Estimates for ideal, clean interfaces

surrogate r2SCAN+rVV10 predicts that I4/mcm Ta2Si(101) on Fm-3m Ag(111) has a separation work of 2.56 J/m².
surrogate r2SCAN+rVV10 gives SnSe(100) (Pnma) on top of trigonal ThCu2P2(0001) a separation work of 0.68 J/m².
surrogate r2SCAN+rVV10 gives trigonal BaMg2Sb2(10-11) on top of cubic CaO(100) a separation work of 0.55 J/m².
surrogate r2SCAN+rVV10 gives tetragonal Pd4Se(100) on top of orthorhombic MgB7(001) (remark: this method failed a lab check: work of separation) a separation work of 3.92 J/m².
surrogate r2SCAN+rVV10 gives orthorhombic VB(010) on top of hexagonal LaGa2(10-12) a separation work of 3.23 J/m².
surrogate r2SCAN+rVV10 predicts that MAX-phase Ti2AlN(0001) on top of cubic LaRh2(111) has a separation work of 3.15 J/m².
surrogate r2SCAN+rVV10 gives Ag(001)/In2O3(11−20) (corundum structure) (remark: this method failed a lab check: a work of adhesion's change between two substrates) an ideal work of separation (W_sep) of 1.12 J/m².
surrogate r2SCAN+rVV10 predicts that Im-3m W(110) on Pbcm TlF(100) (remark: this method failed a lab check: work of separation) has a separation work of 0.66 J/m².
surrogate r2SCAN+rVV10 gives orthorhombic CuSbS2(001) on top of hexagonal AlN(0001)B a separation work of 1.56 J/m².
surrogate r2SCAN+rVV10 predicts that CuZn(110) on Mo-ended SrMoO3(001) (cubic perovskite structure) (remark: this method has passed no lab check, and failed one on pairs that react) has an ideal work of separation (W_sep) of 1.58 J/m².
surrogate r2SCAN+rVV10 gives cubic Ca(110) on top of rhombohedral As(0001) a separation work of 1.97 J/m².
surrogate r2SCAN+rVV10 gives cubic LaSe(100) on top of cubic TaN(100) a separation work of 1.22 J/m².
surrogate r2SCAN+rVV10 predicts that tetragonal CuAu(101) on top of orthorhombic RbO(011) (remark: this method failed a lab check: work of separation) has a separation work of 0.6 J/m².
surrogate r2SCAN+rVV10 predicts that monoclinic Cu2GeSe3(010) on top of cubic Cu3VS4(110) has a separation work of 0.84 J/m².
surrogate r2SCAN+rVV10 predicts that P21/c Pd7Se2(001) on Pm-3m NdHg(110) has a separation work of 3.03 J/m².
surrogate r2SCAN+rVV10 predicts that orthorhombic Ni3B(011) on top of CsCl-type TlCl(100) (remark: this method failed a lab check: work of separation) has a separation work of 1.03 J/m².
surrogate r2SCAN+rVV10 gives Pnnm CuSe2(101) on I41/amd ZrSiO4(110) (remark: this method failed a lab check: work of separation) a separation work of 0.3 J/m².
surrogate r2SCAN+rVV10 gives orthorhombic IrGe(101) on top of tetragonal Sr4As2O(001) (remark: this method failed a lab check: work of separation) a separation work of 1.24 J/m².
surrogate r2SCAN+rVV10 gives spinel ZnRh2O4(110) on top of zinc-blende AlSb(110) a separation work of 2.56 J/m².
surrogate r2SCAN+rVV10 predicts that orthorhombic Fe3Al2Si4(010) on top of c-BN(110) (remark: this method failed a lab check: work of separation) has a separation work of 2.12 J/m².
surrogate r2SCAN+rVV10 gives CsCl-type HoHg(110) on top of α2-Ti3Al(0001) a separation work of 2.76 J/m².
surrogate r2SCAN+rVV10 predicts that cubic YIr2(100) on top of cubic LaS(100) has a separation work of 2.04 J/m².
surrogate r2SCAN+rVV10 predicts that hexagonal TaB2(10-11) on top of rhombohedral CaCN2(01-12) (remark: this method failed a lab check: work of separation) has a separation work of 0.71 J/m².
surrogate r2SCAN+rVV10 gives TiSi2(111) (Fddd) on top of orthorhombic InS(010) (remark: this method failed a lab check: work of separation) a separation work of 1.26 J/m².